ML-r2SCAN with HSE06's shift gives amorphous SnSbTeSe (atomic ratio Sn:Sb:Te:Se = 16:20:20:44) (remark: a learned potential made the glass; this method failed a lab check) an estimated Tauc gap energy E_T of 0.86 eV.
ML-r2SCAN+U gives Ba6LuMn(NaO3)6 [P-1] an enthalpy of formation of -2.10 eV/atom.